Within ML-DD-RSH-CAM, the point defect Vac_Se in AlV3Cu10Te6Se8 (C2/c) (remark: further charges may be stable) is found to have a (0/-1) CTL above the VBM of 1.1 eV.

Within ML-HSE06, N on S's site in Cu2CdSiTe2S2 (Fmm2) (remark: further charges may be stable) is found to have a (0/-1) CTL above the VBM of 0.1 eV.

The point defect V_O in Hf2Ti3Ag4GeO14 (P1) was studied in ML-HSE06 (remark: further charges may be stable), where its (0/-1) CTL above the VBM equals 2.8 eV.

Within ML-r2SCAN with HSE06 band edges, the point defect K_O in GdNb3O6 (P6322) (remark: further charges may be stable) is found to have a (0/-1) CTL above the VBM of 0.7 eV.